Rough figures, taken from calculations and perturbed at random.

For B for Ge in the film (site 1, with 5 Ti and 1 Ge as neighbours) at a contact of amorphous Ti0.50(Si,Ge)0.50 on Si0.5Ge0.5, sample 13, approximate r2SCAN (VASP, relaxed) gives the change in n-type Schottky barrier height as 0.10 eV.
In approximate HSE06 with spin–orbit coupling, the change in n-type Schottky barrier height associated with Sb for Ge in plane 3 (site 1, with 4 Ge as neighbours) at a contact of amorphous Ti0.50Ge0.50 on Ge, sample 1 is about -0.45 eV.
The approximate r2SCAN (VASP, relaxed) result for the change in n-type Schottky barrier height of the boron dopant replacing silicon at film site 2, next to 3 Ti and 2 Si atoms, in sample 3 of an amorphous Ti0.33Si0.67 contact to silicon is about 0.06 eV.
The value we adopt for the approximate r2SCAN (VASP, relaxed, k points: 4) change in n-type Schottky barrier height of substitutional B on Si site 1 of plane 4, with 4 Si nearest neighbors, in sample 3 of an amorphous Co0.50Si0.50 contact to Si is 0.6 eV.
System: the Sn-doped a-Ti0.62(Si,Ge)0.38/Si0.5Ge0.5 contact (sample 3, dopant on Ge site 3 in plane 1, next to 3 Ti, 1 Ge and 2 Si); functional: approximate HSE06 with spin–orbit coupling; change in n-type Schottky barrier height: about 0.0 eV.
For reference, the approximate r2SCAN (VASP, relaxed) change in n-type Schottky barrier height for B for Si in plane 3 (site 1, with 2 Ge and 2 Si as neighbours) at a contact of amorphous Ti0.50(Si,Ge)0.50 on Si0.5Ge0.5, sample 1 is about 0.60 eV.
At the approximate r2SCAN (VASP, relaxed) level, the change in n-type Schottky barrier height for Sb substituting for Si in atomic layer 1 of the interface between amorphous Pt0.50Si0.50 and Si (site 1, coordinated by 2 Pt and 2 Si, sample 2) is -0.10 eV.
If approximate r2SCAN (VASP, relaxed) is used for substitutional B on Si site 1 (2 Ge and 2 Si neighbors) in layer 3 of the a-Ti0.50(Si,Ge)0.50/Si0.5Ge0.5 interface (sample 6), the resulting change in n-type Schottky barrier height is 0.29 eV.
For the change in n-type Schottky barrier height of the P dopant occupying the Ge position surrounded by 7 Ti and 2 Si within amorphous Ti0.62(Si,Ge)0.38 in contact with Si0.5Ge0.5 (site 6 of sample 4), approximate HSE06 with spin–orbit coupling yields 0.1 eV.
For the Sb-on-Ge defect in atomic layer 5 (site 3, next to 2 Ge and 2 Si atoms) of the Si0.5Ge0.5/amorphous Ti0.50(Si,Ge)0.50 junction, sample 2, we find the approximate r2SCAN (VASP, relaxed, k points: 4, spin orbit: False) change in n-type Schottky barrier height to be about -0.6 eV.
What does approximate r2SCAN (VASP, relaxed) give for the change in n-type Schottky barrier height of the Se-for-Ge substitution on the amorphous side of the Ti0.50(Si,Ge)0.50/Si0.5Ge0.5 junction (sample 22, site 1, local environment: 4 Ti, 2 Ge, 1 Si)? about 0.02 eV.
The change in n-type Schottky barrier height for substitutional B on Si site 2 of plane 3, with 4 Si nearest neighbors, in sample 22 of an amorphous Ti0.50Si0.50 contact to Si, according to approximate r2SCAN (VASP, relaxed), is 0.67 eV.
The approximate r2SCAN (VASP, relaxed) result for the change in n-type Schottky barrier height of arsenic substituted for germanium on the film side of the interface between amorphous Ti0.50(Si,Ge)0.50 and the Si0.5Ge0.5 substrate (sample 11, site 3, surrounded by 1 Ti and 3 Ge) is -0.16 eV.
The approximate HSE06 (Ansatz, unrelaxed) functional places the change in n-type Schottky barrier height for As for Ge in the film (site 3, with 4 Ti and 2 Si as neighbours) at a contact of amorphous Ti0.33(Si,Ge)0.67 on Si0.5Ge0.5, sample 3 at about 0.0 eV.
According to approximate HSE06 (VASP, unrelaxed, k points: 2), the change in n-type Schottky barrier height for the S dopant occupying the Ge position surrounded by 7 Ti and 2 Si within amorphous Ti0.62(Si,Ge)0.38 in contact with Si0.5Ge0.5 (site 6 of sample 4) equals 0.02 eV.
The approximate HSE06 with spin–orbit coupling prediction for the change in n-type Schottky barrier height of substitutional B on Si site 2 of plane 4, with 4 Si nearest neighbors, in sample 1 of an amorphous Hf0.50Si0.50 contact to Si is 1.03 eV.
For reference, the approximate r2SCAN (VASP, relaxed, force limit: 0.01, spin orbit: False) change in n-type Schottky barrier height for Sn for Si in the film (site 3, with 7 Ti and 3 Si as neighbours) at a contact of amorphous Ti0.50Si0.50 on Si, sample 14 is 0.20 eV.
For Se for Si in plane 1 (site 1, with 4 Si as neighbours) at a contact of amorphous Ni0.50Si0.50 on Si, sample 3, approximate HSE06 (VASP, unrelaxed) gives the change in n-type Schottky barrier height as about -0.88 eV.
